The following values are all machine-learning estimates of the named functional's results, rather than calculations or measurements. Some random noise has been added.

Applied to sulfur at a site normally held by Si at the interface of SiGe (100) with an overlayer of Cr3Si (remark: an idealized interface), surrogate r2SCAN gives the best-site segregation energy as -2.3 eV.
Our surrogate r2SCAN+rVV10 estimate of the relaxed work of separation for Rh (111) on SiO2 (111) (α-cristobalite structure) with boron at 8.6 atoms per nm² between them (remark: this method failed a lab check: a work of adhesion's change between two substrates) is 1.56 J m⁻².
For the CuPd (110)/Sr-ended SrVO3 (001) (cubic perovskite structure) interface after the addition of 11.0 hydrogen atoms per square nanometre (remark: this method has passed no lab check, and failed one on pairs that react), the separation energy per unit area (after relaxation, impurity kept on the side that minimizes the energy) at the surrogate r2SCAN+rVV10 level of theory is 1.3 J m⁻².
The surrogate r2SCAN result for the segregation energy (energy change on moving the dopant from inside the semiconductor to its most stable interface site) of one boron atom in place of a host Si atom at the interface of Si (111) with an overlayer of Al (fcc) (remark: an idealized interface) is about -0.2 eV.
Surrogate r2SCAN | an extra lithium atom between lattice sites placed at the PdGe-on-Si (111) interface (remark: an idealized interface) | best-site segregation energy | -0.8 eV
The pairing energy for neutral defects (energy released on pairing) obtained with surrogate HSE06 for F on O's site next to interstitial Pt in anatase TiO2 (I41/amd) is 0.1 eV.
Note that the surrogate HSE06 binding energy (positive if they attract) (between neutral defects) for Li on Si's site next to interstitial Ni in diamond cubic Si (Fd-3m) is about 2.2 eV.
Going by surrogate r2SCAN, the best-site segregation energy (interface minus semiconductor interior) for vanadium at an interstitial site at the interface of SiGe (100) with an overlayer of amorphous Al0.9Mg0.1O1.45 (remark: an idealized interface; a learned potential made the glass) should be -2.3 eV.
The value we adopt for the surrogate r2SCAN+rVV10 relaxed separation energy per unit area of Ni (111) on IrO2 (110) (rutile structure) with 0.73 ML of hydrogen where the two meet (remark: this method has passed no lab check, and failed one on pairs that react) is 1.24 J m⁻².
For reference, the surrogate r2SCAN separation energy per unit area (after relaxation, impurity kept on the side that minimizes the energy) for Bi (0001) on WO3 (001) (monoclinic tungsten trioxide structure) with carbon at 1 monolayer coverage trapped beneath the film (remark: not checked against measurements) is 0.0 J m⁻².
What does surrogate HSE06 give for the defect-pair binding energy of substitutional antimony on the S site directly beside the carbon-on-Mo substitution in single-layer MoS2 (remark: all defects neutral)? 1.8 eV.
Turning to the Al_Ge substitutional defect sitting between the Eu film and the Ge (100) surface (remark: an idealized interface), the surrogate r2SCAN segregation energy per dopant atom amounts to -0.37 eV.
As for bismuth substituting for Si at the junction of amorphous Al2O3 and Si3Ge (001) (remark: an idealized interface; a learned potential made the glass), the best-site segregation energy with surrogate r2SCAN comes out at -1.3 eV.
The table lists the surrogate HSE06 binding energy (positive if they attract) (between neutral defects) for O on Ge's site next to interstitial Ru in zinc-blende SiGe (F-43m, an ordered alloy) as 1.9 eV.
The binding energy of the added interstitial that surrogate HSE06 assigns to the complex formed when an interstitial titanium atom joins the vacancy-dopant cluster S3V in diamond-cubic Ge (Fd3̄m, No. 227) (remark: all defects neutral) is 2.03 eV.
The predicted neutral complex binding energy for one titanium atom adsorbed on the sheet and an added tungsten atom on top of the layer on neighbouring sites in single-layer MoS2, using surrogate HSE06, is 2.7 eV.
For the Ga_Si substitutional defect at the buried interface of Ta-covered SiGe (110) (remark: an idealized interface), the solute segregation energy (energy with the dopant at its preferred interface site less that with it in the semiconductor) expected from surrogate r2SCAN is -0.61 eV.
Entry for Fe (110) bonded to CaO (001) (rock salt structure) with chromium at 3.5 atoms per nm² in between (remark: this method failed a lab check: a work of adhesion's change between two substrates): surrogate r2SCAN+rVV10 interfacial work of separation = 1.6 J m⁻².
